ML-r²SCAN predicts that Mg$_2$FeTaO$_6$ [P2$_1$/m, #11] (at 300 K) has an isotopically pure lattice thermal conductivity of 5.5 W/(m K).